Estimates, from a fitted model

Columns: ML-estimated shear modulus [GPa]; ML-estimated highest phonon frequency [THz]; ML-estimated hardness H [GPa]; ML-estimated elastic modulus E [GPa]
SrDy2Fe2O7 75 20.2 7.9 192
TbTa2C 67 17.1 6.3 172
Co2ZnSn0.56Sb0.44 63 8.32 5.8 165
Hf0.8Zr0.2 49.1 4.09 2.24 128
EuKCl4 9.1 7.75 0.85 24.1
Ru3Si 118 9.30 8.1 313
RhFe3 64 8.24 2.92 169
ReBCO5 (Pnma) 27.5 58.2 6.6 67
Ba8Cu10.52GaGe34.48 31.6 7.56 4.34 81
Ge0.84Al0.16O1.972H0.016 41.9 32.0 8.8 107
V0.94Nb0.06 41.6 9.41 3.31 104
Zr6Ge7Sb16 43.4 6.98 4.90 111
AuAgO2 21.2 17.9 2.63 56
NaDyF4 34.3 12.6 1.88 87
Ca0.98Sr0.02CO3 34.0 45.7 2.60 83
Al3YC3 127 23.5 11.5 293